A fitted model's guesses for possibly hypothetical materials (not simulated directly).

Within ML-r2SCAN, Ti₃GeZn₃ (space group C2/m) is found to have an estimated band gap of 0.00 eV.
the β-Ga₁.₇₅Al₀.₂₅O₃–β-Ga₂O₃ heterointerface, strained to β-Al₀.₂₅In₀.₂₅Ga₁.₅O₃ (010) was studied in an ML model of a dielectric-dependent hybrid + spin-orbit coupling (remark: this method failed a lab check), where its Ev(first layer) - Ev(second layer) equals 0.03 eV.